Q: What does ML-hybrid DFT (HSE06) give for tetragonal KNaCaCuO2 in I-4m2, no. 119?
A: The predicted band gap is 0.10 eV.

Task: estimate the ML-hybrid DFT (HSE06) result for Na4NbFeTcO8 in P4mm.
Answer: predicted band gap 1.99 eV

Q: What does ML-G0W0 with spin-orbit coupling give for monoclinic Ca5Mg2SnBi4Sb2 in C2/c, no. 15?
A: The predicted band gap is 0.72 eV.

Q: What does ML-hybrid DFT (HSE06) give for hexagonal Ba3ZnTiWS9 in P63mc, no. 186?
A: The predicted band gap is 1.25 eV.

Task: estimate the ML-hybrid DFT (HSE06) result for orthorhombic HfSnO4 in Pmmm, no. 47.
Answer: predicted band gap 3.84 eV

Q: What does ML-hybrid DFT (HSE06) give for cubic ordered MgSe0.875Te0.125 in F-43m, no. 216?
A: The predicted band gap is 3.10 eV.

Q: What does ML-hybrid DFT (HSE06) give for Ga8Si4Ge3N9 in I-4?
A: The predicted band gap is 0.00 eV.

Q: What does ML-hybrid DFT (HSE06) give for hexagonal Sc2TaAs2N in P63/mmc, no. 194?
A: The predicted band gap is 0.00 eV.